Surrogate-model predictions

{"compound": "tetragonal pentamolybdenum trisilicide (110) on a tetragonal iron palladium (001) substrate", "method": "ML-estimated r²SCAN+rVV10", "work of separation W_sep [J m⁻²]": 5.09}
{"compound": "cubic tantalum nitride (100) on a tetragonal iron trigallide (101) substrate", "method": "ML-estimated r²SCAN+rVV10", "remark": "this method failed a lab check: work of separation", "work of separation W_sep [J m⁻²]": 2.24}
{"compound": "B-terminated hafnium diboride (0001)–calcium(001) interface", "method": "ML-estimated r²SCAN+rVV10", "remark": "this method has passed no lab check, and failed one on pairs that react", "work of separation W_sep [J m⁻²]": 3.6}
{"compound": "R-3c LaCuO3(01-12) on Cmc21 Bi2GeO5(100)", "method": "ML-estimated r²SCAN+rVV10", "remark": "this method failed a lab check: work of separation", "work of separation W_sep [J m⁻²]": 2.33}
{"compound": "tetragonal Hf2Ge(112) on a B35 CoSn(0001) substrate", "method": "ML-estimated r²SCAN+rVV10", "work of separation W_sep [J m⁻²]": 4.05}
{"compound": "Pm-3n Nb3Sn(110) on I-42d AgInTe2(110)", "method": "ML-estimated r²SCAN+rVV10", "remark": "this method failed a lab check: work of separation", "work of separation W_sep [J m⁻²]": 2.43}
{"compound": "antifluorite dirhodium phosphide (100) on a cubic cobalt disilicide (111) substrate", "method": "ML-estimated r²SCAN+rVV10", "work of separation W_sep [J m⁻²]": 4.64}
{"compound": "P6/mmm NbAu2(11-20) on Cmc21 Ca3Ti2O7(100)", "method": "ML-estimated r²SCAN+rVV10", "remark": "this method failed a lab check: work of separation", "work of separation W_sep [J m⁻²]": 1.54}
{"compound": "B2 TmTl(110) on a tetragonal iron trigallide (101) substrate", "method": "ML-estimated r²SCAN+rVV10", "remark": "this method failed a lab check: work of separation", "work of separation W_sep [J m⁻²]": 2.31}
{"compound": "cubic CoGa(110) on a cubic Nb3Al2C(110) substrate", "method": "ML-estimated r²SCAN+rVV10", "work of separation W_sep [J m⁻²]": 3.39}
{"compound": "cubic ScPt(110) on a cubic zinc sulfide (110) substrate", "method": "ML-estimated r²SCAN+rVV10", "remark": "this method failed a lab check: work of separation", "work of separation W_sep [J m⁻²]": 1.33}
{"compound": "cubic iron rhodium (110) on a cubic YPd3(100) substrate", "method": "ML-estimated r²SCAN+rVV10", "work of separation W_sep [J m⁻²]": 3.57}